About these data: all values are estimated by a machine-learned model of the named method and are neither calculated nor measured. Some random noise has been added.

ML-estimated r2SCAN dopant segregation energy for the PdGe/Ge(111) interface with an interstitial H atom (remark: an idealized interface): -1.5 eV.
Note on a single F atom replacing Si paired with N substituting for Si at nearest-neighbour distance in SiGe, ordered as zinc blende (the real alloy is random) (remark: all defects neutral): defect-pair binding energy with ML-estimated HSE06 is 1.0 eV.
Based on ML-estimated r2SCAN, the relaxed separation energy per unit area for the Ru(0001)/spinel-type MgGa2O4(001) interface after the addition of 5.8e14 atoms/cm² of B (remark: not checked against measurements) is estimated at 1.56 J/m2.
ML-estimated HSE06 predicts the binding energy (cost of moving the two defects far apart, all species neutral) for a complex of a single Ni atom replacing Si and a single Nb atom replacing Ge at nearest-neighbour separation in SiGe, ordered as zinc blende (the real alloy is random) to be about 2.7 eV.
For a single NAs2V defect in germanium, ML-estimated HSE06 gives the total complex binding energy (summed formation energies of the neutral constituents minus that of the neutral cluster) as about 4.3 eV.
In this work, the relaxed separation work (lower of the values for leaving the impurity on the film or on the substrate) for the Nb(110)/delafossite-type PtCoO2(01-12) interface after the addition of a sheet density of 9.4e14 O atoms per cm² (remark: not checked against measurements) at the ML-estimated r2SCAN level is 1.7 J/m2.
For reference, the ML-estimated r2SCAN segregation energy (energy change on moving the dopant from inside the semiconductor to its most stable interface site) for a single H interstitial at an interface site in the amorphous Hf0.5Zr0.5O1.45N0.36/Si(001) stack (remark: an idealized interface; a learned potential made the glass) is -1.2 eV.
Using ML-estimated HSE06, we find that the pairwise binding energy for a single Al interstitial immediately neighbouring Pd on the Ge sublattice in Ge (Fd-3m) (remark: all defects neutral) is 2.9 eV.
Next is the interface between Cu(111) and Sr-ended orthorhombic perovskite-type SrZrO3(101) containing 8.9 atoms of Si per square nanometre (remark: not checked against measurements), where ML-estimated r2SCAN puts the relaxed separation work (lower of the values for leaving the impurity on the film or on the substrate) at about 1.1 J/m2.
Here the binding energy (drop in energy from two distant neutral defects to one neutral pair) for the C-on-O substitution directly beside a single La atom replacing Be in BeO is given by ML-estimated HSE06 as 6.24 eV.
What does ML-estimated HSE06 give for the binding energy (separated minus paired, all defects neutral) of one Ti atom in an interstitial position next to substitutional Co on the Ti site in rutile TiO2? 3.2 eV.
The work of separation for rock salt-type CaO(110) covered first with an amount of Cl equivalent to 1/4 ML and then with Mo(110) (remark: not checked against measurements), according to ML-estimated r2SCAN, is 0.05 J/m2.
The predicted neutral-pair binding energy for the C_i defect in the first coordination shell of one Te atom in place of a host O atom in TiO2 (P42/mnm), using ML-estimated HSE06, is about -0.4 eV.
